compound; symmetry; case; method; result
Y5Fe2; C2/c; -; ML-r2SCAN; ρ·λ 42.1 ×10⁻¹⁶ Ω m²
tetragonal Sr2CaMg; P4mm; -; ML-r2SCAN; visible light transmission (VLT) through a 10 nm film 59.3 %
MgZr2Ir9; R-3m; -; ML-r2SCAN; SOC-corrected formation energy -0.51 eV per atom
monoclinic C10H8B2O4F4; C2/m; -; ML-r²SCAN+rVV10 shifted to the HSE06 gap; refractive index n (λ → ∞) 1.71
monoclinic Nd2O2(O2); C2/m; T = 300 K; ML-r2SCAN; heat-capacity-weighted phonon–phonon linewidth in per cent of frequency 1.65
cubic Cs2TlScF6; Fm-3m; -; ML-r²SCAN+rVV10; specific heat at constant volume at 298 K 0.362 kJ/(kg K)
Hf5Zr5Ga6; Amm2; -; ML-r2SCAN; Poisson's ratio 0.246
hexagonal TiCo4Al; P-6m2; -; ML-r2SCAN; ρ·λ 11.6 ×10⁻¹⁶ Ω m²